Learned estimates of DFT results for materials that may not exist.

We ran ML-r2SCAN on a (001) slab of Cu3PtPdNi3 [P4mm] and found that its surface energy σ is 1.65 J m⁻². We ran ML-r2SCAN+rVV10 on the (001) surface of TaTe2Cl6 [P-1] and found that its surface energy σ is 0.13 J m⁻². We ran ML-r2SCAN on the (110) surface of Sr2ZnP2 [Cmc21] and found that its surface energy σ is 0.76 J m⁻². When a (010) slab of InPd4Si [Pnma] is calculated with ML-r2SCAN, the surface energy σ is 1.36 J m⁻².